# ML estimates (not calculations)

According to ML-r2SCAN+rVV10 with HSE06 band edges, the Bi<sub>4</sub>Se<sub>3</sub> (0001)/barium triselenide (001) interface, fit 2 (remark: this method failed a lab check) has an electron barrier of 0.28 eV.